Neither calculated nor measured, every value below is a machine-learned model's estimate of what the named method would find. Some random noise has been added.

When the HfSi2 (C49)/SiGe(001) heterointerface hosting the Na interstitial (remark: an idealized interface) is treated with ML-estimated r2SCAN, the dopant segregation energy (best interface site relative to the semiconductor interior, negative if the interface is preferred) is -1.5 eV.
If you need the defect-pair binding energy for a defect pair in β-Si3N4 with an empty Si lattice site next to the S_N substitutional defect (remark: all defects neutral), ML-estimated HSE06 gives 7.0 eV.
With ML-estimated HSE06, the binding energy (drop in energy from two distant neutral defects to one neutral pair) for the nearest-neighbour configuration of the Si monovacancy and the Br_Ge substitutional defect in SiGe is 2.95 eV.
System: the 1NN complex of interstitial Li with Sr substituting for Si in silicon; functional: ML-estimated HSE06; association energy (energy released on pairing, with all species neutral): about 1.8 eV.
The ML-estimated r2SCAN value of the segregation energy (best interface site versus semiconductor bulk, negative values favour pile-up) for a single Li interstitial in the interfacial region of NbIr/Si(110) (remark: an idealized interface) is -0.4 eV.
ML-estimated r2SCAN+rVV10 impurity-modified work of separation for the TiN(001)/fluorite-type CaF2(110) interface after the addition of N at an areal density of 6.0 nm^-2 (remark: this method failed a lab check: a work of adhesion's change between two substrates): 0.7 J/m2.
This section concerns wurtzite AlN with an extra O atom between lattice sites sitting right next to P occupying one N site, whose pair binding strength (energy by which the neutral pair lies below its separate neutral constituents) in ML-estimated HSE06 is 1.71 eV.
In this work, the interfacial work of separation for a film of Re(0001) on Ta-ended CuAl2-type Ta2B(001) with 7.0 atoms/nm² of C at the interface (remark: not checked against measurements) at the ML-estimated r2SCAN level is about 4.7 J/m2.
The defect binding energy (pair and separate parts all uncharged, positive means bound) that ML-estimated HSE06 assigns to the first-neighbour pair formed by Co substituting for Si and a single S atom replacing Ge in SiGe is about 2.4 eV.
For the pair stabilization energy (energy saved by combining two neutral defects into a neutral complex) of the Br-on-Si substitution and an extra O atom between lattice sites on neighbouring sites in SiGe (F-43m), ML-estimated HSE06 yields 1.0 eV.
We report the ML-estimated HSE06 pair binding energy for W at an interstitial site and a single vanadium atom replacing Ge on neighbouring sites in SiGe (remark: all defects neutral) as 1.5 eV.
Going by ML-estimated HSE06, the defect-pair binding energy for the nearest-neighbour configuration of As on the O sublattice and an extra Au atom between lattice sites in SnO2 (P42/mnm) (remark: all defects neutral) should be about 0.92 eV.
With ML-estimated r2SCAN, the interface segregation energy for Cr at an interstitial site at the interface that Si(001) forms with Ir (remark: an idealized interface) is -2.40 eV.
Checked the ML-estimated HSE06 neutral binding energy (referenced to the two isolated neutral defects, positive if pairing is favoured) for a single Nb atom replacing Ge next to Mn on the Ge sublattice in SiGe (F-43m) and got 1.21 eV.
ML-estimated r2SCAN predicts the work of separation (relaxed, with the impurity staying on whichever surface gives the lower energy) for the W(110)/LaPO4(010) (monazite structure) junction incorporating 4.6 Cl atoms per square nanometre (remark: not checked against measurements) to be about 0.1 J/m².
If you need the binding energy (energy released when two neutral defects form a neutral pair) for the nearest-neighbour configuration of the H_S substitutional defect and substitutional Sc on the Mo site in bulk 2H-MoS2, ML-estimated HSE06 gives 1.1 eV.
Within ML-estimated r2SCAN, the segregation energy for the ZrNi3/Si(001) heterointerface hosting substitutional Sn on the Si site (remark: an idealized interface) comes to about -0.5 eV.
The relaxed separation work (lower of the values for leaving the impurity on the film or on the substrate) obtained with ML-estimated r2SCAN+rVV10 for the NiAl(110)/Ni2B(112) (CuAl2 structure) junction incorporating an amount of S equivalent to 0.40 ML (remark: this method has passed no lab check, and failed one on pairs that react) is about 1.3 J/m².
